Estimated by a model fitted to DFT

fcc Au, Ba on the Au site paired with a Au vacancy / surrogate r2SCAN / energy barrier for diffusion (excluding formation) 1.76 eV
monoclinic ZrO2, Mg_Zr-S_O complex / ML-HSE06 (remark: shallow levels aren't counted) / location of ε(+4/+2) above the valence band edge 1.53 eV
α-quartz SiO2 (P3221), Li interstitial beside substitutional Na on the Si sublattice / ML-HSE06 (remark: shallow levels aren't counted) / transition level above valence band (-1/-2) 3.69 eV
bixbyite In2O3, substitutional titanium on the indium sublattice beside nitrogen in place of one oxygen atom / surrogate HSE06 (remark: shallow levels aren't counted) / position of the +2/0 level above the VBM 1.52 eV
hexagonal La2O3, Ge_La-Lu_La pair / ML-predicted HSE06 (remark: shallow levels aren't counted) / ε(+2/+1) − E_V 0.56 eV
zinc-blende InP (F-43m), P vacancy next to Mn at a site normally held by In / ML-HSE06 / pair binding energy at total charge 0 0.82 eV
SiC, -2 state of the interstitial S atom, 3C / surrogate r2SCAN / migration barrier 1.78 eV
SiGe, ordered as zinc blende (the real alloy is random), nearest-neighbor pair of interstitial carbon and the germanium vacancy / ML-HSE06 / binding energy of the complex formed via v_Ge(0) + C_i(0) → v_Ge–C_i(0) 3.12 eV
ZB GaAs, Ba-on-Ga substitution and the As_Ga substitutional defect side by side / ML-HSE06 (remark: shallow levels aren't counted) / transition level above valence band (0/-1) 1.04 eV
HfZrO4 (Pc), La_Zr-Cu_i pair, an ordered alloy / ML-HSE06 (remark: shallow levels aren't counted) / energy of the 0/-2 transition above the valence band top 4.83 eV
wurtzite AlN (P63mc), Si on Al's site next to interstitial vanadium (V, which isn't a vacancy) / ML-estimated HSE06 hybrid DFT / binding energy (positive if they attract) (Si_Al(+1) + vanadium_i(+2) → Si_Al–vanadium_i(+3)) -1.08 eV
ferroelectric orthorhombic HfO2, B in place of one Hf atom paired with F substituting for O / surrogate HSE06 (remark: shallow levels aren't counted) / thermodynamic charge transition level (0/-2) from the valence band 5.21 eV